Estimated by a model fitted to DFT

Crystal; Method; Remark; Result
hexagonal Mg(10-10) on tetragonal Pt2Si(101); estimated r2SCAN+rVV10; -; interface separation energy 2.61 J m⁻²
tetragonal YB4(100) on cubic Ge(111); estimated r2SCAN+rVV10; this method failed a lab check: work of separation; interface separation energy 2.69 J m⁻²
tetragonal Hf2Si(211) on cubic Nb(110); estimated r2SCAN+rVV10; -; interface separation energy 4.35 J m⁻²
cubic ZnGa2O4(110) on orthorhombic MgB7(010); estimated r2SCAN+rVV10; -; interface separation energy 3.48 J m⁻²
orthorhombic Nb2B3(111) on trigonal Ni2In3(0001); estimated r2SCAN+rVV10; -; interface separation energy 2.3 J m⁻²
cubic Pb(100) on tetragonal Ta2Ni(110); estimated r2SCAN+rVV10; -; interface separation energy 2.63 J m⁻²
cubic AuZn(110) on tetragonal MoSi2(001); estimated r2SCAN+rVV10; -; interface separation energy 2.19 J m⁻²
tetragonal TiAl(001) on hexagonal Pt2Si3(10-10); estimated r2SCAN+rVV10; -; interface separation energy 4.01 J m⁻²
Fm-3m TiN(100) on Pbca PdSe2(001); estimated r2SCAN+rVV10; this method failed a lab check: work of separation; interface separation energy 1.27 J m⁻²
cubic HfC(100) on cubic HoHg(100); estimated r2SCAN+rVV10; -; interface separation energy 2.47 J m⁻²
tetragonal CuInSe2(101) on monoclinic InNbO4(010); estimated r2SCAN+rVV10; -; interface separation energy 0.7 J m⁻²
orthorhombic TiGe2(111) on tetragonal GeO2(100); estimated r2SCAN+rVV10; this method failed a lab check: work of separation; interface separation energy 0.5 J m⁻²
tetragonal ZnF2(110) on cubic ThNiSn(110); estimated r2SCAN+rVV10; -; interface separation energy 1.48 J m⁻²
P63/mmc Ru(0001) on Pm-3m TmTl(100); estimated r2SCAN+rVV10; -; interface separation energy 3.79 J m⁻²
orthorhombic ZrGe2(021) on orthorhombic Sn2S3(101); estimated r2SCAN+rVV10; this method failed a lab check: work of separation; interface separation energy 0.58 J m⁻²
rhombohedral Ba3P2O8(0001) on cubic K2Se(111); estimated r2SCAN+rVV10; -; interface separation energy 0.81 J m⁻²
I41/amd Sn(100) on P63/mmc Zr3Al3C5(0001); estimated r2SCAN+rVV10; -; interface separation energy 1.97 J m⁻²
P6422 TaSi2(10-10) on I-42d CuGaS2(101); estimated r2SCAN+rVV10; this method failed a lab check: work of separation; interface separation energy 1.73 J m⁻²
R-3c GaF3(10-14) on I222 Ag2BaSnSe4(001); estimated r2SCAN+rVV10; -; interface separation energy 0.96 J m⁻²
hexagonal Zn(10-10) on orthorhombic GdAlO3(110); estimated r2SCAN+rVV10; this method failed a lab check: work of separation; interface separation energy 0.87 J m⁻²
P6/mmm AlB2(10-11) on R-3m NaN3(11-20); estimated r2SCAN+rVV10; this method failed a lab check: work of separation; interface separation energy 0.54 J m⁻²
cubic Au(110) on cubic CoSi(110); estimated r2SCAN+rVV10; -; interface separation energy 2.58 J m⁻²
hexagonal NiSb(10-11) on hexagonal Ho(10-10); estimated r2SCAN+rVV10; -; interface separation energy 3.32 J m⁻²
Ti(0001)/WO2(111); estimated r2SCAN+rVV10; this method has passed no lab check, and failed one on pairs that react; work of interfacial separation per unit area 4.1 J m⁻²
orthorhombic Sr2GeSe4(100) on trigonal GaPO4(10-10); estimated r2SCAN+rVV10; -; interface separation energy 0.77 J m⁻²
rhombohedral Ni3S2(01-12) on cubic SmRh(110); estimated r2SCAN+rVV10; -; interface separation energy 2.75 J m⁻²
P63/mmc Co(0001) on P-31m SrSb2O6(11-20); estimated r2SCAN+rVV10; this method failed a lab check: work of separation; interface separation energy 2.37 J m⁻²
tetragonal Mo2B(211) on orthorhombic Pb2OClF(010); estimated r2SCAN+rVV10; this method failed a lab check: work of separation; interface separation energy 1.01 J m⁻²
F-43m GaAs(100) on P-4m2 AlInP2(001) [zincblende (100)]; estimated r2SCAN+rVV10; -; interface separation energy 2.15 J m⁻²
tetragonal ZnF2(110) on cubic CaS(100); estimated r2SCAN+rVV10; -; interface separation energy 0.76 J m⁻²
P6/mmm CoSn(10-10) on R32 Ni3Se2(10-11); estimated r2SCAN+rVV10; -; interface separation energy 1.85 J m⁻²
orthorhombic NiGe(101) on trigonal Nd2O2Se(0001); estimated r2SCAN+rVV10; this method failed a lab check: work of separation; interface separation energy 1.27 J m⁻²